1. Ti₃Fe₈Co₂HgO₂₂ [P2₁, #4]: ML-r²SCAN+U E_f -1.94 eV atom⁻¹
2. melt-quenched amorphous Si₀.₇₅Ge₀.₂₅O₁.₄₁N₀.₄: ML-r²SCAN+rVV10 (remark: a learned potential made the glass) energy of formation -2.19 eV atom⁻¹
3. Sc₃Ru₂Ag [P4/mmm, #123], Ag and Sc on each other's sites, charge: 0: ML-DFT (r2SCAN) energy required to interchange two atoms on nearby lattice sites 1.88 eV
4. CrSiCl₆·4H₂O [P2₁/c, #14]: ML-hybrid DFT (HSE06) optical permittivity ε_opt 2.52
5. Ba₅Si₈S₂₁ [C2/c, #15]: ML-hybrid DFT (HSE06) optical permittivity ε_opt 4.41
6. CoGa₅(AlO₃)₆ [P321, #150]: ML-DFT (r2SCAN) estimated E_gap 2.48 eV
7. interface between ditungsten boride and Cd₂SeTe(110): ML-DFT (r2SCAN) interfacial energy per unit area (γ_int) 2.10 J/m2
8. Cs₄Te₃P₄C₄Se [Pnma, #62], V(C): ML-DD-RSH-CAM (remark: further charges may be stable) acceptor ionization energy (-1/0) 2.37 eV
9. BaGe₄O₉ [Pnc2, #30]: ML-DFT (r2SCAN) bulk modulus B 95 GPa
10. melt-quenched amorphous (HfO₂)₀.₇₇₅(Al₂O₃)₀.₁₅₆(TiO₂)₀.₀₆₉: ML-r²SCAN+rVV10 (remark: a learned potential made the glass) mass density 7.86 g cm⁻³
11. Ir2Pd3Pt [R-3m]: ML-DFT (r2SCAN) resistivity ρ at 300 K 16.8 μΩ-cm
12. melt-quenched amorphous Si₀.₈₆Ti₀.₁₄O₁.₅N₀.₃₃: ML-DFT (r2SCAN) (remark: a learned potential made the glass) estimated band gap Eg including band-tail states 2.25 eV